Estimates, from a fitted model

# ML-estimated volume per atom [Å³]; ML-estimated melting point [K]; ML-estimated shear modulus G [GPa]
CuMnBP2O11 12.7, 910, 26.0
Sr3Si2SbGa9O23 12.8, 1800, 47.1
NaBNiAs2O11 13.4, 820, 23.7
AlSrRbF6 15.1, 1200, 25.6
MnRb2Ge3O9 (P-3c1) 14.8, 1300, 38.3
FeSmSi2O7 11.7, 1700, 65
CoCsH4Br3O2 (P-1) 18.8, 570, 8.0
HgN4Br2S6 22, 430, 6.9